Estimates from a network trained on simulations for known or invented materials (not calculations)

Q: What does ML-r²SCAN+rVV10 give for a (1 3̄ 2)-oriented triclinic Al₈In₃MoTe₁₂ surface [P1, no. 1]?
A: The γ_surf is 0.5 J m-2.

Q: What does ML-r²SCAN+rVV10 give for RbZnScCl6 [P-31c]?
A: The hole effective mass m_h* is 10 m0.

Task: estimate the ML-HSE06 result for tetragonal manganese metastannate (MnSnO₃) [I4/mcm, no. 140].
Answer: predicted band gap E_g 1.7 eV

Task: estimate the ML-r2SCAN result for a (0 0 1)-oriented tetragonal Ga₉In₈Mg₆Sn₃Zn₄ surface [P4̄m2, no. 115].
Answer: γ_surf 0.6 J m-2